According to ML-DFT (r2SCAN), Ba4S12Te2VY in P4/mmm has a single-crystal elastic constant C11 of 73 GPa.

At the ML-DFT (r2SCAN) level, Mg6ScZn in P-6m2 shows an ε2^inter(0.75 eV) of 87.

At the ML-DFT (r2SCAN) level, C3Rh5 in I4/mcm shows a phonon free energy Fph(200 K) of 40.1 meV per atom.

At the ML-DFT (r2SCAN) level, Al2Nb3Ni in P4/mmm shows a first (lowest) plasmon energy of 18.7 eV.